Estimates, from a fitted model

Columns: ML-estimated Debye temperature Θ_D [K]; ML-estimated incompressibility [GPa]; ML-estimated Young's modulus [GPa]; ML-estimated fusion temperature [K]; ML-estimated highest optical mode frequency [cm⁻¹]
YIrAl [Pnma]: 260 127 120 1900 324
EuPd$_{2}$Ga$_{2}$: 194 86 70 1300 206
ZrAsIr: 316 192 220 2100 254
CuTb2O4 [Fd-3m]: 388 149 180 2000 568
Ta5V3O9: 437 210 270 2300 629
Ge$_{0.06}$N$_{4}$Si$_{2.94}$: 967 252 340 2200 1058
Nb$_{0.736}$Mn$_{0.064}$CoSb: 350 139 180 1500 293
NbTlSe$_{2}$: 161 53 59 1400 260
V$_{5}$Sn$_{2}$As: 347 135 160 1700 315
LiAlPH$_{4}$O$_{7}$: 554 51 79 820 3046
CeSbS: 257 73 100 1900 249
SnTiNi$_{2}$Sb$_{2}$: 313 104 140 1300 271
SnF: 196 30.5 37 610 305
SrMg: 230 20.3 28 920 186
NCl$_{7}$: 158 7.9 11 230 1153
Ru$_{4}$Sb$_{9.69}$Ge$_{2.31}$: 280 107 140 1200 264
BaFe$_{2}$Ge$_{2}$: 279 65 90 1400 277
RuS: 413 185 190 1700 403
KSn$_{2}$P$_{2}$: 246 37.1 55 1000 328
MgCu$_{2}$Si: 417 102 150 1100 345
LaFeSn$_{3}$: 230 74 90 1200 223
Pb$_{0.6}$Sn$_{0.4}$Se$_{0.41}$Te$_{0.59}$: 180 45.6 62 1100 65.5
Dy4Cd3SnRu4O15: 364 155 150 1700 681
Cr2Te8Mo4: 168 41.0 52 1200 284